These calculated values have been blurred a little, so none is exact

Formula, Symmetry, System, Functional, Remark, Result
monoclinic hafnium oxide, -, (In_Hf–S_O) defect complex, approximate HSE06, a level of In_Hf–S_O may be missing, complex binding energy for In_Hf⁻ + S_O⁴⁺ ⇌ (In_Hf–S_O)³⁺ (energy released on pairing) 1.99 eV
diamond cubic silicon, -, (Zn_Si–O_i) defect complex, approximate HSE06, -, complex binding energy for neutral pair from neutral constituents (energy released on pairing) 1.14 eV
4H-silicon carbide, #186, (Cl_C–v_C) defect complex, approximate HSE06, Cl_C–v_C(+4) may not be converged, complex binding energy for Cl_C³⁺ + v_C⁺ ⇌ (Cl_C–v_C)⁴⁺ (energy released on pairing) -0.28 eV
hexagonal gallium nitride, -, (Li_Ga–Li_i) defect complex, approximate HSE06, -, complex binding energy for Fermi energy at the conduction band edge (energy released on pairing) 1.73 eV
corundum (alumina), -, (Si_Al–v_O) defect complex, approximate HSE06, Si_Al–v_O can rearrange into a lower defect; some electrons of Si_Al(-2) may be the host's own, complex binding energy for Si_Al²⁻ + v_O⁰ ⇌ (Si_Al–v_O)²⁻ (energy released on pairing) 2.39 eV
ordered Hf0.5Zr0.5O2, #7, "(Sr_Hf–Sr_Hf) defect complex, compositionally ordered alloy", approximate HSE06, -, complex binding energy for Sr_Hf²⁻ + Sr_Hf⁰ ⇌ (Sr_Hf–Sr_Hf)²⁻ (energy released on pairing) 0.37 eV
β-silicon nitride, -, (B_Si–O_N) defect complex, approximate HSE06, -, complex binding energy for B_Si⁻ + O_N⁺ ⇌ (B_Si–O_N)⁰ (energy released on pairing) 2 eV
alpha-quartz SiO2, P3221, Ge on Si's site next to Mg on Si's site, approximate HSE06, the host may rearrange around Mg_Si(0), complex binding energy for neutral pair from neutral constituents (energy released on pairing) 0.44 eV